Output of a DFT surrogate for real and hypothetical materials (not simulated directly):

ML-r²SCAN+rVV10 with HSE06 band edges run on CaHCl(001)/MgF₂(110) junction finished: VBO (CaHCl relative to MgF₂) = 4.1 eV
ML-r²SCAN+rVV10 with HSE06 band edges run on C2/m Sc2Si2O7(110) on P63mc ZnS(10-10) [4H polytype] finished: VBO (Sc₂Si₂O₇ relative to ZnS) = -2.4 eV
ML-r²SCAN+rVV10 with HSE06 band edges run on t-ZrO₂(001)/InAs(110) junction, coincidence cell 2 finished: VBO (ZrO₂ relative to InAs) = -3.6 eV
ML-r²SCAN+rVV10 with HSE06 band edges run on BaMg₂Sb₂(0001)/GaAs(110) junction, coincidence cell 4 finished: VBO (BaMg₂Sb₂ relative to GaAs) = 0.1 eV
ML-r²SCAN+rVV10 with HSE06 band edges run on Er₂O₂Se(011̄1)/cubic CdS(110) junction (remark: 4f levels left out) finished: VBO (Er₂O₂Se relative to CdS) = 0.8 eV
ML-r²SCAN+rVV10 with HSE06 band edges run on CaAgP(101̄0)/CoF₂(100) junction, coincidence cell 2 finished: VBO (CaAgP relative to CoF₂) = 3.1 eV
ML-r²SCAN+rVV10 with HSE06 band edges run on RuAs₂(010)/InGaP₂(100) [zincblende (110)] junction finished: VBO (RuAs₂ relative to InGaP₂) = -0.3 eV
ML-r²SCAN+rVV10 with HSE06 band edges run on Pnma BeAl2O4(101) on P-1 HfZrO4(001) [baddeleyite (001)] finished: VBO (BeAl₂O₄ relative to HfZrO₄) = -0.2 eV
ML-r²SCAN+rVV10 with HSE06 band edges run on Bi₂MoO₆(110)/monoclinic Al₂O₃(100) junction finished: VBO (Bi₂MoO₆ relative to Al₂O₃) = 0.4 eV
ML-r²SCAN+rVV10 with HSE06 band edges run on cubic LaAlO₃(110)/monoclinic BiVO₄(010) junction finished: VBO (LaAlO₃ relative to BiVO₄) = 0.1 eV
ML-r²SCAN+rVV10 with HSE06 band edges run on CdZnTe₂(100) [zincblende (110)]/La₂TiO₅(100) junction finished: VBO (CdZnTe₂ relative to La₂TiO₅) = 2.4 eV
ML-r²SCAN+rVV10 with HSE06 band edges run on Sr₂NBr(0001)/BaO(100) junction finished: VBO (Sr₂NBr relative to BaO) = -1.6 eV
ML-r²SCAN+rVV10 with HSE06 band edges run on BaSb₂O₆(101̄2)/AgAlTe₂(103) junction finished: VBO (BaSb₂O₆ relative to AgAlTe₂) = -3.5 eV
ML-r²SCAN+rVV10 with HSE06 band edges run on Zr₃GeO₈(001)/ZnGa₂S₄(100) junction finished: VBO (Zr₃GeO₈ relative to ZnGa₂S₄) = -1.7 eV
ML-r²SCAN+rVV10 with HSE06 band edges run on Pnma YCuS2(100) on F-43m CdS(110) finished: VBO (YCuS₂ relative to CdS) = 0.5 eV
ML-r²SCAN+rVV10 with HSE06 band edges run on MnF₂(100)/Ca₃WO₆(101̄) junction finished: VBO (MnF₂ relative to Ca₃WO₆) = 0.8 eV
ML-r²SCAN+rVV10 with HSE06 band edges run on t-HfO₂(101)/BaTe(100) junction finished: VBO (HfO₂ relative to BaTe) = -3.0 eV
ML-r²SCAN+rVV10 with HSE06 band edges run on P-3m1 Mg3Sb2(0001) on P21/c Ba2TiO4(001) finished: VBO (Mg₃Sb₂ relative to Ba₂TiO₄) = 3.9 eV
ML-r²SCAN+rVV10 with HSE06 band edges run on AlSb(111)B/InSe(0001) (P6̄m2) junction finished: VBO (AlSb relative to InSe) = 1.1 eV
ML-r²SCAN+rVV10 with HSE06 band edges run on Pr₂O₂Se(0001)/Mg₂Si(110) junction (remark: 4f levels left out) finished: VBO (Pr₂O₂Se relative to Mg₂Si) = -1.9 eV
ML-r²SCAN+rVV10 with HSE06 band edges run on Fm-3m NaCl(100) on P63/m Si3N4(11-20) finished: VBO (NaCl relative to Si₃N₄) = -1.5 eV
ML-r²SCAN+rVV10 with HSE06 band edges run on Pnnm FeAs2(010) on Fm-3m RbI(110) finished: VBO (FeAs₂ relative to RbI) = 1.3 eV
ML-r²SCAN+rVV10 with HSE06 band edges run on R3m BaTiO3(11-20) on Cc Cu2SiSe3(010), fit 2 finished: VBO (BaTiO₃ relative to Cu₂SiSe₃) = -3.2 eV
ML-r²SCAN+rVV10 with HSE06 band edges run on KMgH₃(110)/Sr₂NBr(101̄4) junction finished: VBO (KMgH₃ relative to Sr₂NBr) = -1.8 eV
ML-r²SCAN+rVV10 with HSE06 band edges run on Pnma BaBr2(001) on Fd-3m Si(100), fit 2 finished: VBO (BaBr₂ relative to Si) = -2.8 eV
ML-r²SCAN+rVV10 with HSE06 band edges run on SrS(100)/CdP₂(010) junction, coincidence cell 3 finished: VBO (SrS relative to CdP₂) = -1.4 eV
ML-r²SCAN+rVV10 with HSE06 band edges run on WSe₂(0001)/Si₃Ge(112) [diamond structure (110)] junction finished: VBO (WSe₂ relative to Si₃Ge) = -0.1 eV
ML-r²SCAN+rVV10 with HSE06 band edges run on P6322 SrTa4O11(10-12) on P4/ncc Sr3SiO5(110) finished: VBO (SrTa₄O₁₁ relative to Sr₃SiO₅) = -1.1 eV
ML-r²SCAN+rVV10 with HSE06 band edges run on tetragonal PbTiO₃(100)/MgB₉N(0001) junction finished: VBO (PbTiO₃ relative to MgB₉N) = -1.7 eV
ML-r²SCAN+rVV10 with HSE06 band edges run on Fm-3m BaF2(110) on R-3m B6As(10-11) finished: VBO (BaF₂ relative to B₆As) = -1.4 eV
ML-r²SCAN+rVV10 with HSE06 band edges run on P42/mnm SnO2(101) on Fm-3m LiH(100) finished: VBO (SnO₂ relative to LiH) = -1.3 eV
ML-r²SCAN+rVV10 with HSE06 band edges run on SrZnO₂(001)/La₄Ti₃O₁₂(0001) junction finished: VBO (SrZnO₂ relative to La₄Ti₃O₁₂) = 0.6 eV